Estimates, from a fitted model

# ML-estimated volume per atom [Å³ per atom]
YbHg3P7 (R-3c) | 21
Rb2BaSeSF6 | 21
WSO6 (P21/c) | 13.8
NbGaPd2 | 15.2
Cd2Pb2F6O | 15.5
Co7Ta6H4O24 | 10.5
K2Rb2PbF8 | 19.2
Zn11Si8Rh18 | 13.2